Estimated by a model fitted to DFT

Crystal, Theory, Remark, Work of separation [J m⁻²]
Fm-3m ThSe(100)/Fm-3m ZrO2(111), estimated r²SCAN+rVV10, this method failed a lab check: work of separation, 1.18
P63/mmc Os(10-11)/Fd-3m C(110), estimated r²SCAN+rVV10, this method failed a lab check: work of separation, 5.38
In(101) on a PtCoO2(11−20) substrate, estimated r²SCAN+rVV10, "this method has passed no lab check, and failed one on pairs that react", 2.06
R-3m RbTmO2(10-11) on I-42d MgGeAs2(110), estimated r²SCAN+rVV10, -, 0.75